ML-r2SCAN gives trigonal Ca1 Ru1 Sb3 Te2 (P3m1, No. 156) an estimated band gap of 0.00 eV. ML-r2SCAN+rVV10 gives the Rh (100) [Fm-3m]/NiO (100) [Fm-3m] interface (remark: this method failed a lab check) an ideal work of separation (W_sep) of 2.02 J/m^2. ML-HSE06 gives rhombohedral Al9 Gd1 Ni3 (R32, No. 155) an estimated band gap of 0.00 eV. ML-r2SCAN+U on a learned potential's paths predicts that interstitial Zn diffusion in monoclinic Fe2 O7 Zn4 (P2_1/m, No. 11) (ion charge: 2, path: the easiest) has a migration barrier of 0.51 eV. ML-r2SCAN+rVV10 gives monoclinic Li2 O3 W1 (C2/c, No. 15) an effective mass (holes) of 2.66 m_0. ML-HSE06+SOC predicts that GaSb/In0.1875Al0.8125As0.875Sb0.125 grown on In0.375Al0.625As(001) (remark: this method failed a lab check) has a conduction band discontinuity ΔEc (positive if higher in In0.1875Al0.8125As0.875Sb0.125) of -0.05 eV. ML-r2SCAN+rVV10 predicts that I-42m Cu2HgSiTe4(110) on Cmm2 V2MoO8(010) (remark: this method failed a lab check) has an ideal work of separation (W_sep) of 0.72 J/m^2. ML-HSE06+SOC gives InxAl1−xAs (x = 0.6875)/In0.125Al0.875As0.8125Sb0.1875 grown on GaAs(001) (remark: this method failed a lab check) a conduction band discontinuity ΔEc (positive if higher in In0.125Al0.875As0.8125Sb0.1875) of 0.27 eV.